amorphous Hf₁₈Ge₁₀Si₅.₃O₆₆.₇; ML-r2SCAN+rVV10 (remark: a learned potential made the glass); mean coordination of the cations: 5.30